ML-r²SCAN with HSE06's shift gives amorphous La51Si30Nb19 oxide (remark: a learned potential made the glass; this method failed a lab check) a predicted Tauc gap of 4.84 eV.
ML-r2SCAN predicts that amorphous Si22.1Al5.8La4.7Mg3.6O63.7 (remark: a learned potential made the glass) has a predicted gap with tail states of 4.37 eV.
ML-r2SCAN gives amorphous Al18.3Sr10.4Hf7.9Ba5O58.5 (remark: a learned potential made the glass) a static dielectric constant of 11.9.
ML-B3LYP gives Al4SbP3 (Amm2) a formation energy of -0.57 eV/atom.
ML-r2SCAN predicts that monoclinic Ba3Cu4Ag2Ge3Te3S9 (Cm) (absolute temperature 300 K) has an isotopically pure lattice thermal conductivity of 0.60 W/(m K).
ML-HSE06 + SOC gives Zn0.9375Mg0.0625S0.25Se0.625Te0.125/AlAs0.125P0.875 on GaAs(110) (remark: this method failed a lab check) a hole barrier from the first layer into the second of -0.10 eV.
ML-r²SCAN with hybrid band edges predicts that amorphous Sc2Sr2O5 on GaN (remark: a learned potential made the glass; this method failed a lab check) has an electron barrier of 1.65 eV.
ML-r2SCAN predicts that the (10-12) face of hexagonal MgTi3CrN4 (P63/mmc) has a surface energy of 1.98 J/m2.
ML-rev-vdW-DF2 predicts that LaTi4In3Se12 (R-3m) has a predicted band gap of 0.00 eV.
ML-r²SCANh gives hexagonal DyEr2Sc2InO9 (P63cm) a static dielectric constant of 14.6.
ML-r2SCAN gives monoclinic Mg15Sc15Fe8Si10As12 (Pm) a predicted band gap of 0.00 eV.
ML-r2SCAN predicts that orthorhombic Ga5Si (Cmce) has a phonon-limited resistivity at 300 K of 16.3 μΩ cm.
ML-r2SCAN predicts that monoclinic Ce2MnO2S2 (C2/m) has a mean electron effective mass of 1.61 m_e.
ML-r2SCAN gives C20H16Cl2O4 (P-1) an electronic permittivity by r2SCAN of 3.05.
ML-r2SCAN predicts that a neutral oxygen vacancy defect (Vac_O) in CaFe2O4-type SrY2O4 (O-rich) has a formation energy of 7.13 eV.
ML-r²SCAN with HSE06 band edges gives Zn on Zr's site in ZrO2 (C2/m) (in the growth that favours it most) (remark: further charges may be stable) a formation energy with Fermi level in mid gap of 1.46 eV.
ML-HSE06 gives a sodium vacancy defect (Vac_Na) in tetragonal ordered Rb0.5Na0.5SH (I4/m) (remark: further charges may be stable) a transition level above valence band (0/-1) of 0.94 eV.
ML-HSE06 gives cubic Zn4B6O13 (I-43m) a predicted band gap of 5.53 eV.
ML-r2SCAN predicts that a single germanium impurity atom in hexagonal Zr (P63/mmc) has a heat of solution from its element of -1.07 eV.
ML-r²SCAN with HSE06's shift predicts that amorphous Hf20.8Al8.6Ga3.9Y2.5O64.2 (remark: a learned potential made the glass; this method failed a lab check) has a predicted Tauc gap of 5.50 eV.
ML-r²SCAN+U and HSE06 predicts that orthorhombic RbNbOF3 (Pbam) has a static dielectric constant of 9.5.
ML-r²SCAN+U gives rhombohedral La2ZnCoO6 (R-3) (remark: without LO-TO splitting) a highest zone-center phonon frequency of 655 cm-1.
ML-r2SCAN gives tetragonal Rb2KMg2H7 (I4/mmm) a hole mass of 1.42 m_e.
ML-r2SCAN gives AgPdSi (P6122) a shear modulus of 33.8 GPa.
ML-r2SCAN predicts that titanium hydride on a 3C-SiC(100) substrate has an interface energy of 1.67 J/m².
ML-r²SCAN+U predicts that the interchange of one Cr atom and one Mg atom in rhombohedral MgCrO2 (R-3m) (charge: 0) has an energy to exchange two nearby atoms of 1.13 eV.
ML-r²SCAN with hybrid band edges gives the interface between a-Si0.8La0.2Te1.38N0.35 and gallium nitride (remark: a learned potential made the glass; this method failed a lab check) an electron barrier of 1.16 eV.
an ML model of the study of a defect (r²SCAN, against HSE06's band edges) predicts that silver at an interstitial site (Ag_i) in monoclinic Al4GeO8 (C2/m) (remark: further charges may be stable) has a defect's formation energy in mid-gap, under the growth that favours it of 2.12 eV.
ML-r2SCAN gives amorphous La25.2P6.2Zr5.1O63.5 (remark: a learned potential made the glass) a static dielectric constant of 21.4.
ML-r²SCAN+rVV10 with HSE06 band edges gives orthorhombic tin monosulfide (100)/orthorhombic calcium stannate (100) a valence offset (film less substrate) of 3.24 eV.
ML-r2SCAN gives amorphous Cr48Al29La23 oxide (remark: a learned potential made the glass) a static dielectric constant of 13.6.
ML-r²SCAN with HSE06 band edges gives VCoSi on Si(111), with segregated Ge (remark: this method failed a lab check) an electron barrier of 0.52 eV.